Surrogate-model predictions

{"compound": "Al2O3", "space_group": "C2/m", "system": "+2 state of Ta_int, θ-phase", "method": "ML-HSE06", "long-range migration barrier [eV]": 1.29}
{"compound": "zinc-blende gallium(III) arsenide", "space_group": "F-43m", "system": "interstitial vanadium diffusion, +1 charge state", "method": "ML-hybrid DFT (HSE06)", "migration barrier [eV]": 0.99}
{"compound": "SiC", "space_group": "F-43m", "system": "C-site F with an adjacent C vacancy [-1], 3C", "method": "ML-predicted r2SCAN", "migration barrier [eV]": 4.03}
{"compound": "monoclinic HfO2", "system": "N substituting O and migrating via a O vacancy [-1]", "method": "ML-estimated r2SCAN", "diffusion barrier [eV]": 3.09}
{"compound": "GaP", "space_group": "F-43m", "system": "Hf atom at an interstitial site, q = +4, zinc-blende", "method": "ML-estimated HSE06", "migration energy [eV]": 2.33}
{"compound": "fluorite CaF2", "system": "interstitial Hf atoms [+2]", "method": "ML-predicted r2SCAN", "migration enthalpy [eV]": 2.25}
{"compound": "Ge", "system": "Hf_int in charge state +1, diamond-cubic", "method": "ML-predicted r2SCAN", "long-range migration barrier [eV]": 1.77}